Output of a DFT surrogate for possibly hypothetical materials (not first-principles results).

Calculations on Mg7Cr8Ag7WF48 [#163] with ML-r2SCAN+U and HSE06 yield an ε(0) of 5.82.
Calculations on magnesium ferrite [#148] with ML-r2SCAN yield a high-frequency dielectric constant ε_∞ (r2SCAN) of 4.01.
Calculations on AgCuMgSiTe3Se [#2] with ML-HSE06 yield a predicted band-gap energy of 1.73 eV.
With ML-HSE06, we obtain for Nb7Se12 [#12] a predicted band-gap energy of 0.00 eV.